Compound & Method & Conduction offset (film less substrate) [eV] \\
\hline
BaS3(100)/Ge(100) & ML-r2SCAN+rVV10 with HSE06 band edges & 0.2 \\